README: all listed values are machine-learned estimates of what the stated method would give and should not be cited as calculations or measurements. Some random noise has been added.

We report the ML-estimated r2SCAN segregation energy (negative when the best interface site is more stable than a site inside the semiconductor) for the Fe interstitial in the interfacial region of Zr5Ge3 (Mn5Si3 type)/Si(111) (remark: an idealized interface) as -2.8 eV.
When the Cu interstitial at the plane of contact between Ta2Si and Si(001) (remark: an idealized interface) is treated with ML-estimated r2SCAN, the energy of segregation (dopant at the optimal interface site minus dopant in the semiconductor) is about -1.2 eV.
The ML-estimated r2SCAN number for the segregation energy (energy change on moving the dopant from inside the semiconductor to its most stable interface site) of Ge substituting for Si at the junction of YIr (relaxed from COD 1523282) and Si(001) (remark: an idealized interface) is 0.1 eV.
The best-site segregation energy obtained with ML-estimated r2SCAN for the Na_i defect at the junction of CaGe2 (CaSi2 type) and Si(111) (remark: an idealized interface) is about -0.4 eV.
At the ML-estimated r2SCAN level, the segregation energy (dopant energy at the best interface site minus that inside the semiconductor) for substitutional In on the Si site where TiGe2 meets Si(111) (remark: an idealized interface) is about -1.1 eV.
Note that the ML-estimated r2SCAN interfacial segregation energy for As on the Si sublattice placed at the amorphous SiO1.22N0.52-on-Si(001) interface (remark: an idealized interface; a learned potential made the glass) is -0.5 eV.
According to ML-estimated r2SCAN, the solute segregation energy (energy with the dopant at its preferred interface site less that with it in the semiconductor) for a single Al interstitial at the plane of contact between Li and SiGe(001) (remark: an idealized interface) equals -2.5 eV.
For Bi on the Si sublattice where YGa2 meets SiGe(001) (remark: an idealized interface), we find the ML-estimated r2SCAN interfacial segregation energy to be about -0.8 eV.
The ML-estimated r2SCAN data give the interfacial segregation energy (energy at the preferred interface site, taking the semiconductor interior as zero) for the Ti_i defect at the TaN/Si(111) interface (remark: an idealized interface) as -1.73 eV.
According to ML-estimated r2SCAN, the segregation energy for the Ti_i defect at the junction of Ti and Si(110) (remark: an idealized interface) equals -3.1 eV.
The ML-estimated r2SCAN number for the interfacial segregation energy (energy at the preferred interface site, taking the semiconductor interior as zero) of an extra H atom between lattice sites at the interface that SiGe(110) forms with Y2Au (relaxed from COD 2018284) (remark: an idealized interface) is -2.2 eV.
Q: What is the ML-estimated r2SCAN best-site segregation energy (interface minus semiconductor interior) for interstitial F at the boundary between Ge(001) and a film of W (bcc) (remark: an idealized interface)? A: about -0.83 eV.
Estimated dopant segregation energy (best interface site relative to the semiconductor interior, negative if the interface is preferred) for a single Sn atom replacing Si at the Si(001) face beneath a layer of NiB (remark: an idealized interface) (ML-estimated r2SCAN): about -0.32 eV.
For one Cr atom in an interstitial position at an interface site in the Cr3Si/Si(110) stack (remark: an idealized interface), ML-estimated r2SCAN gives the interfacial dopant segregation energy as -2.4 eV.
ML-estimated r2SCAN | an extra Zr atom between lattice sites at the buried interface of HfN-covered Si(111) (remark: an idealized interface) | segregation energy (best interface site versus semiconductor bulk, negative values favour pile-up) | -1.2 eV
With exchange and correlation described by ML-estimated r2SCAN, the solute segregation energy (energy with the dopant at its preferred interface site less that with it in the semiconductor) for substitutional As at the junction of Sr5Ge3 and Si(110) (remark: an idealized interface) is -1.62 eV.
